A fitted model's guesses for real and hypothetical materials (not first-principles results)

Task: estimate the ML-r2SCAN result for a dilute Ba solute in Zn (P63/mmc).
Answer: solution energy relative to the elemental solute 2.41 eV

Q: What does ML-r2SCAN give for the dilute limit of Ni doping in elemental silver?
A: The solution energy relative to the elemental solute is 0.94 eV.